Estimates, from a fitted model

# ML-estimated Debye temperature [K]; ML-estimated melting point T_m [K]; ML-estimated bulk modulus [GPa]; ML-estimated enthalpy of formation ΔH_f [eV per atom]; ML-estimated shear modulus [gigapascals]
V-Nb compound V₀.₃₅Nb₀.₆₅, 290, 2200, 167, -0.03, 38.7
Br₇Y₃, 171, 990, 20.5, -2.02, 10.3
BBaLiSe₃, 203, 1100, 30.5, -1.28, 15.9
cesium rubidium nitride Cs₀.₀₅Rb₀.₉₅N₆, 222, 490, 18.0, 0.23, 8.3
Sn-Co compound Sn₃Co₂, 307, 1100, 114, -0.10, 58
AgGe₆InK₄Se₁₆, 173, 840, 20.4, -0.66, 10.6
Fe-Pb compound FePb, 206, 1200, 58, 0.16, 34.7
sodium gold bromide NaAuBr₄, 112, 470, 13.5, -0.74, 5.1
Gd-Co-Ag compound GdCo₃Ag, 281, 1400, 114, -0.09, 47.8
strontium yttrium nickel oxide SrY₂NiO₅ (Immm), 418, 2300, 138, -3.10, 75
La-Al-Pd compound La(AlPd)₂, 217, 1500, 98, -0.87, 25.9
Lu(GaPt)2, 198, 1500, 148, -0.93, 36.4
F₂Ge₂Tb, 285, 1200, 76, -2.33, 35.1
V-Ta compound V₀.₂Ta₀.₈, 254, 2600, 184, -0.01, 63
molybdenum sulfide Mo₂S (Fd3̄m), 339, 1800, 178, -0.38, 62
Nb3Ga0.5Te0.5, 317, 1900, 170, -0.27, 77
Pt0.7Ni0.3, 291, 1700, 252, -0.06, 84
gallium cobalt oxide Ga₆CoO₂, 317, 950, 94, -0.78, 42.8
Ta0.9Hf0.1, 246, 3000, 184, -0.04, 67
Ti₀.₆Ge₀.₄O₂, 718, 1700, 199, -2.74, 106
thulium iodide TmI (Pm3̄m), 167, 1500, 38.1, -1.16, 18.9
manganese iridium oxide Mn₃IrO, 368, 1700, 153, -0.83, 84
Ir0.58Rh0.36Se1.75S0.25, 253, 1400, 113, -0.46, 47.0
AgCr₂Se₃.₆Te₀.₄, 184, 1300, 71, -0.55, 18.5